Learned estimates of DFT results

an ML model of a dielectric-dependent hybrid + SOC run on PbZr₀.₂₅Ti₀.₇₅O₃/KTa₀.₅Nb₀.₅O₃ heterostructure grown on SrTiO₃(001) (remark: this method failed a lab check) finished: electron barrier from PbZr₀.₂₅Ti₀.₇₅O₃ into KTa₀.₅Nb₀.₅O₃ = -0.21 eV
an ML model of a dielectric-dependent hybrid + SOC run on KTa₀.₅Sb₀.₅O₃/KTa₀.₅Nb₀.₅O₃ heterostructure grown on K₀.₅Na₀.₅Ta₀.₂₅Nb₀.₇₅O₃(001) (remark: this method failed a lab check) finished: electron barrier from KTa₀.₅Sb₀.₅O₃ into KTa₀.₅Nb₀.₅O₃ = -1.48 eV
an ML model of a dielectric-dependent hybrid + SOC run on SrHfO₃/BaTiO₃ heterostructure grown on PbTiO₃(001) (remark: this method failed a lab check) finished: electron barrier from SrHfO₃ into BaTiO₃ = -2.40 eV
an ML model of a dielectric-dependent hybrid + SOC run on β-Al₀.₇₅In₀.₂₅GaO₃/β-(Al₀.₂₅Ga₀.₇₅)₂O₃ heterostructure grown on β-Al₀.₇₅In₀.₅Ga₀.₇₅O₃(001) (remark: this method failed a lab check) finished: electron barrier from β-Al₀.₇₅In₀.₂₅GaO₃ into β-Al₀.₅Ga₁.₅O₃ = -0.10 eV
an ML model of a dielectric-dependent hybrid + SOC run on La₀.₅Bi₀.₅Al₀.₂₅Sc₀.₇₅O₃/SrZr₀.₂₅Ti₀.₇₅O₃ heterostructure grown on SrTiO₃(001) (remark: this method failed a lab check) finished: electron barrier from La₀.₅Bi₀.₅Al₀.₂₅Sc₀.₇₅O₃ into SrZr₀.₂₅Ti₀.₇₅O₃ = -0.83 eV
an ML model of a dielectric-dependent hybrid + SOC run on β-Al0.75Ga1.25O3/β-Al1.5Ga0.5O3 on β-Al0.5Ga1.5O3(−201) (remark: this method failed a lab check) finished: electron barrier from β-Al₀.₇₅Ga₁.₂₅O₃ into β-Al₁.₅Ga₀.₅O₃ = 0.64 eV
an ML model of a dielectric-dependent hybrid + SOC run on K₀.₅Ag₀.₅NbO₃/PbHfO₃ heterostructure grown on K₀.₅Ag₀.₅NbO₃(001) (remark: this method failed a lab check) finished: electron barrier from K₀.₅Ag₀.₅NbO₃ into PbHfO₃ = 0.85 eV
an ML model of a dielectric-dependent hybrid + SOC run on β-In0.5Ga1.5O3/β-Ga2O3 on β-Al1.5Ga0.5O3(−201) (remark: this method failed a lab check) finished: electron barrier from β-In₀.₅Ga₁.₅O₃ into β-Ga₂O₃ = 0.32 eV